## melt-quenched amorphous B23Si17.3O40.6N19.1
ML-r2SCAN+rVV10 results
remark: a learned potential made the glass
mass density ρ_m: 2.14 g/cm^3